cubic Si(111) with a cubic Mg$_2$Si(110) overlayer, coincidence cell 2 by ML-r2SCAN+rVV10 => interfacial dipole energy -1.00 eV
trigonal SrMg$_2$As$_2$(0001) with a face-centered cubic Pt(100) overlayer by ML-r2SCAN+rVV10 => interfacial dipole energy 2.66 eV
trigonal CaZn$_2$P$_2$(10$\bar{1}$1) with a NaCl-type PaN(111) overlayer by ML-r2SCAN+rVV10 => interfacial dipole energy 0.18 eV
rhombohedral Ga$_2$O$_3$(0001) with a face-centered cubic Rh(111) overlayer by ML-r2SCAN+rVV10 => interfacial dipole energy 0.19 eV
hexagonal BN(0001) with an orthorhombic SiSe$_2$(100) overlayer by ML-r2SCAN+rVV10 => interfacial dipole energy 0.13 eV
P6/mmm MgB2(10-10) on Fd-3m Si(100), fit 2 by ML-r2SCAN+rVV10 => interfacial dipole energy -0.04 eV
orthorhombic ThS$_2$(001) with a rock-salt NbN(100) overlayer, coincidence cell 2 by ML-r2SCAN+rVV10 => interfacial dipole energy -0.69 eV
R3m NiS(02-21) on Pbam Bi2Al4O9(010) by ML-r2SCAN+rVV10 => interfacial dipole energy 1.01 eV